Rough figures, taken from calculations and perturbed at random.

Note that the approximate HSE 3D migration barrier for Sb migration by the interstitial mechanism in In2O3 (Ia-3, bixbyite, charge +5) (remark: In r2SCAN a form with the displaced host atom further from the guest, or the host further rearranged, lies up to 1.4 eV below the lowest compact form) is about 1.83 eV.
Here the dopant energy difference (Si0.5Ge0.5 interior minus Ge interior) for substitutional Bi on Ge or Si sites at the Si0.5Ge0.5/Ge(001) interface (sheet concentration of 1.55×10¹⁴ atoms/cm²) (remark: the alloy is an ordered stand-in) is given by approximate r²SCAN as about -0.13 eV.
Within approximate r2SCAN with HSE06 band edges, the Schottky barrier to the valence band for RuSb on InP(001) (remark: this method failed its lab check) comes to about 0.8 eV.
According to approximate r²SCAN, the (0 1 0) in-plane migration barrier (upper bound) for Au migration by the interstitial mechanism in HfO2 (Pca21, polar orthorhombic, charge +3) equals about 1.78 eV.
Approximate PBE0 charge-state transition level (2+/+) referenced to the VBM for the nitrogen-calcium pair (N_O–Ca_La) in rhombohedral LAO (remark: the host may rearrange around Ca_La–N_O(+1)): 1.54 eV.
[approximate r²SCAN] The E_m in the (0 0 1) plane for migration of the calcium interstitial in ordered zinc-blende InGaAs2 (q=+2) is 1.0 eV.
[approximate r2SCAN+rVV10 with HSE06 band edges] The Schottky barrier to the valence band for P-6m2 WN(10-10) on P4/nmm BaZrN2(001) (remark: this method failed a lab check: a barrier's change between two metals on one substrate) is about 0.60 eV.
[approximate r2SCAN+rVV10] The work per unit area to separate the interface into two free surfaces for a film of 6H SiC(0001)B on rhombohedral MoS2(0001) is about 0.4 J m-2.
If approximate HSE06+SOC is used for sulfur replacing silicon at site 2 (surrounded by 1 Ti and 4 Si) in atomic plane 2 of sample 26 of an amorphous Ti0.50Si0.50 contact on silicon, the resulting energy of segregation from the bulk is about -1.84 eV.
Within approximate HSE06+SOC, the conduction band lineup (In0.6875Ga0.3125P measured from GaAs) for GaAs/In0.6875Ga0.3125P on GaAs(001) comes to 0.09 eV.
Modelling monolayer LaOBr stacked on monolayer AlOCl with approximate r2SCAN+rVV10 with HSE06 band edges, one finds that the conduction band lineup (LaOBr measured from AlOCl) is -1.0 eV.
For C_Ge or C_Si at the Ge/Si(001) interface (sheet concentration of 1.69×10¹⁴ atoms/cm²), the solute energy difference (germanium interior minus silicon interior) expected from approximate HSE is 0.4 eV.
Applied to the interface of Zn0.1875Mg0.8125S0.875Se0.125 with Zn0.9375Mg0.0625Se, (001) orientation, at the in-plane lattice constant of GaAs, approximate HSE06+SOC gives the conduction band lineup (Zn0.9375Mg0.0625Se measured from Zn0.1875Mg0.8125S0.875Se0.125) as about -0.56 eV.
The Schottky barrier to the valence band obtained with approximate r2SCAN with HSE06 band edges for CoSi2/CdSe(0001) (remark: this method failed a lab check: a barrier's change between two contacts on one III–V crystal; this method failed a lab check: a barrier's change between two nitrides or other such compounds on Si or Ge) is 0.5 eV.
When Re in the Ta matrix (T = 700 K) is treated with approximate r²SCAN, the segregation energy at the most favorable site is about 0.08 eV.
Entry for In0.5Ga0.5P/Al0.3125Ga0.6875As on GaAs(001): approximate HSE06+SOC conduction band lineup (Al0.3125Ga0.6875As measured from In0.5Ga0.5P) = about -0.07 eV.
